Surrogate-model predictions

{"compound": "RbLuSe2(11-20) (R-3m)/Cu2S(102) (P4_32_12) stack", "method": "ML-r2SCAN+rVV10", "work of separation [J/m²]": 0.7}
{"compound": "SiO2(01-11) (P3_221)/ScAlN2(110) (Pmc2_1) [wurtzite (10-10)] stack", "method": "ML-r2SCAN+rVV10", "work of separation [J/m²]": 2}
{"compound": "I-42m Cu2HgSiTe4(110) on Fm-3m BaF2(110)", "method": "ML-r2SCAN+rVV10", "work of separation [J/m²]": 0.4}
{"compound": "Ir2P(111) (Fm-3m)/Mo3Si(111) (Pm-3n) stack", "method": "ML-r2SCAN+rVV10", "work of separation [J/m²]": 5.1}
{"compound": "Pmmn Cu3Al(021) on Fm-3m CaSe(100)", "method": "ML-r2SCAN+rVV10", "remark": "this method failed a lab check: work of separation", "work of separation [J/m²]": 1.1}
{"compound": "V3Ge(110) (Pm-3n)/CsICl2(11-20) (R-3m) stack", "method": "ML-r2SCAN+rVV10", "remark": "this method failed a lab check: work of separation", "work of separation [J/m²]": 2.2}
{"compound": "BaAg5(11-21) (P6/mmm)/Bi2Ru2O7(100) (Fd-3m) stack", "method": "ML-r2SCAN+rVV10", "work of separation [J/m²]": 1.9}
{"compound": "TaRu(111) (P4/mmm)/MoB2(10-14) (R-3m) stack", "method": "ML-r2SCAN+rVV10", "work of separation [J/m²]": 4.2}
{"compound": "ScS(100) (Fm-3m)/BiVO4(010) (Pbcn) stack", "method": "ML-r2SCAN+rVV10", "remark": "this method failed a lab check: work of separation", "work of separation [J/m²]": 1.7}
{"compound": "TaAs(103) (I4_1md)/Au(100) (Fm-3m) stack", "method": "ML-r2SCAN+rVV10", "work of separation [J/m²]": 1.9}
{"compound": "Fd-3m YRh2(100) on P4/nmm BaHBr(001)", "method": "ML-r2SCAN+rVV10", "remark": "this method failed a lab check: work of separation", "work of separation [J/m²]": 0.6}
{"compound": "NdS(100) (Fm-3m)/LaCuOSe(101) (P4/nmm) stack", "method": "ML-r2SCAN+rVV10", "remark": "this method failed a lab check: work of separation", "work of separation [J/m²]": 1.1}